Surrogate-model predictions

1. zinc-blende GaAs in F-43m, Li_Ga-Lu_Ga complex: ML-HSE06 (remark: shallow levels aren't counted) energy of the 0/-1 transition above the valence band top 0.16 eV
2. bixbyite In2O3, one Mo atom in place of a host In atom with Ti substituting for In as its nearest neighbour: ML-predicted HSE06 (remark: shallow levels aren't counted) ε(+4/+3) referenced to the valence band edge 1.4 eV
3. rutile SnO2, indium substituting for tin paired with a lithium atom at an interstitial site: estimated HSE06 (remark: shallow levels aren't counted) thermodynamic charge transition level (+1/0) from the valence band 0.19 eV
4. sinoite (Si2N2O), Al_Si-Sc_Si pair: ML-HSE06 (remark: shallow levels aren't counted) thermodynamic charge transition level (-1/-2) from the valence band 2.08 eV
5. wurtzite GaN in P63mc, interstitial Cl next to interstitial Ga: ML-predicted HSE06 (remark: shallow levels aren't counted) position of the +2/+1 level above the VBM 2.4 eV
6. HfZrO4 in Pc, Sb on Zr's site next to Si on Hf's site, an ordered alloy: ML-estimated HSE06 (remark: shallow levels aren't counted) +1/-1 level relative to the VBM 3.87 eV
7. rutile GeO2 in P42/mnm, one C atom in place of a host Ge atom with a single N interstitial as its nearest neighbour: ML-predicted HSE06 (remark: shallow levels aren't counted) 0/-1 level relative to the VBM 2.57 eV
8. monoclinic ZrO2 in P21/c, arsenic substituting for oxygen paired with iron in place of one zirconium atom: ML-estimated HSE06 (remark: shallow levels aren't counted) transition level above valence band (+1/0) 2.75 eV
9. A-type La2O3, complex of magnesium replacing a lanthanum atom and an oxygen interstitial: ML-estimated HSE06 (remark: shallow levels aren't counted) transition level above valence band (-1/-3) 2.32 eV
10. monoclinic hafnium oxide in #14, vanadium in an interstitial position paired with a Mg-for-Hf substitution: surrogate HSE06 (remark: shallow levels aren't counted) charge-state transition level (+/0) referenced to the VBM 3.18 eV
11. zinc-blende CdTe in F-43m, nearest-neighbour configuration of one Fe atom in place of a host Cd atom and an extra Be atom between lattice sites: ML-HSE06 (remark: shallow levels aren't counted) transition level above valence band (+2/0) 1.44 eV
12. tetragonal SrTiO3 in I4/mcm, 1NN complex of substitutional O on the Sr site with a single Mn atom replacing Sr: ML-predicted HSE06 (remark: shallow levels aren't counted) location of ε(+5/+4) above the valence band edge 0.29 eV